Machine-learning estimates, not calculations

1. monoclinic HfO2, Al in place of one Hf atom paired with a Sr_Hf substitution: ML-predicted HSE06 energy lowering upon pairing, Al_Hf(0) + Sr_Hf(0) → Al_Hf–Sr_Hf(0) 1.73 eV